{"compound": "amorphous S43Ba33Hf15Al9 oxide", "method": "ML-r2SCAN+rVV10", "remark": "a learned potential made the glass", "E_form [eV/atom]": -2.79}
{"compound": "silicon(110) with a CaBi2 overlayer", "method": "ML-r2SCAN with HSE06 band edges", "remark": "this method failed a lab check", "Schottky barrier Φ_n [eV]": 0.67}
{"compound": "Pnma IrSi(010) on P3121 GeO2(10-10), fit 2", "method": "ML-r2SCAN+rVV10 with HSE06 band edges", "remark": "this method failed a lab check", "Schottky barrier Φ_n [eV]": 1.53}
{"compound": "In4Al8Hf9S36", "space_group": "#18", "method": "ML-G0W0 with spin-orbit coupling", "predicted band gap [eV]": 2.43}
{"compound": "Ag2S", "space_group": "#224", "system": "Ag-on-S antisite", "method": "ML-DD-RSH-CAM", "remark": "further charges may be stable", "trap level E_t − E_v (0/+) [eV]": 1.69}
{"compound": "Rb2Cl", "space_group": "#139", "method": "ML-vdW-DF3-opt2", "formation energy per atom [eV/atom]": -1.37}
{"compound": "C11H16ClN5O2", "space_group": "#9", "method": "ML-r2SCAN+rVV10", "formation energy per atom [eV/atom]": -0.20}
{"compound": "Sr11N2Si10", "space_group": "#12", "system": "neutral missing Si atom, in the silicon-rich limit", "method": "ML-DFT-r2SCAN", "energy of formation [eV]": 1.49}
{"compound": "glassy La23.9Hf9.9Ca2.7Nb1.5O62", "method": "ML-r2SCAN with HSE06's shift", "remark": "a learned potential made the glass; this method failed a lab check", "predicted band gap energy by the Tauc method [eV]": 4.91}
{"compound": "Pt2Y", "space_group": "#139", "method": "ML-DFT-r2SCAN", "formation energy per atom [eV/atom]": -1.09}
{"compound": "Ta3Y deposited on a-HfSiO4", "method": "ML-DFT-r2SCAN", "remark": "a learned potential made the glass; this method failed a lab check", "EWF [eV]": 3.75}
{"compound": "F-43m YNiSb(110) on C2/m In2Ge2O7(110)", "method": "ML-r2SCAN+rVV10", "remark": "this method failed a lab check", "work of separation (WoS) [J/m2]": 1.81}
{"compound": "In0.4375Al0.125Ga0.4375As/gallium arsenide heterojunction (substrate: GaAs(001))", "method": "ML-HSE06 + spin-orbit coupling", "remark": "this method failed a lab check", "conduction-band offset (second layer minus the first layer) [eV]": 0.21}
{"compound": "HfRh deposited on a-Al2O3, with 2 O/nm² at the interface", "method": "ML-DFT-r2SCAN", "remark": "a learned potential made the glass; this method failed a lab check", "EWF [eV]": 3.96}
{"compound": "Y6Pd2Mn", "space_group": "Immm", "system": "Mn and Pd on each other's sites, charge: 0", "method": "ML-DFT-r2SCAN", "energy required to interchange two atoms on nearby lattice sites [eV]": 0.36}
{"compound": "Sr5As3O12Br", "space_group": "#176", "method": "ML-DFT-HSE06", "predicted band gap [eV]": 5.59}